Machine-learning estimates, not calculations

With estimated HSE, we obtain for a complex of substitutional S and interstitial Cr in diamond cubic silicon a binding energy Eb for (S_Si–Cr_i)[0] from S_Si[0] + Cr_i[0] (positive if bound) of 1.4 eV.
With ML-estimated HSE, we obtain for a complex of Ge-site Zn and interstitial H in zinc-blende SiGe (chemically ordered alloy) a binding energy Eb for EF at midgap (positive if bound) of 1.09 eV.
With surrogate HSE, we obtain for Ge on C's site next to interstitial Fe in 4H-SiC (space group P63mc) a binding energy Eb for neutral pair from neutral constituents (positive if bound) of 0.18 eV.
With ML-predicted HSE, we obtain for Zn on Si's site next to a vacancy of O in α-quartz SiO2 (space group P3221) a binding energy Eb for (Zn_Si–V_O)[0] from Zn_Si[−2] + V_O[+2] (positive if bound) of 5.17 eV.